At the ML-r2SCAN with HSE06 band edges level, a Se_Br center in Pb2(BO3)Br [P321, trigonal] (remark: further charges may be stable) shows a (+/0) level relative to the valence band maximum of 0.94 eV. According to ML-r2SCAN with HSE06 band edges, a Mn_Al center in BaAl2O(BO3)2 [R32, rhombohedral] (remark: further charges may be stable) has a (+/0) level relative to the valence band maximum of 1.79 eV. At the ML-HSE06 hybrid DFT level, a Sr_Ag center in AgMg2InS4 [I-42m, tetragonal] (remark: further charges may be stable) shows a (+/0) level relative to the valence band maximum of 2.76 eV. At the ML-r2SCAN with HSE06 band edges level, a Va_F center in RbSbF6 [R-3m, rhombohedral] (remark: further charges may be stable) shows a (+/0) level relative to the valence band maximum of 4.56 eV.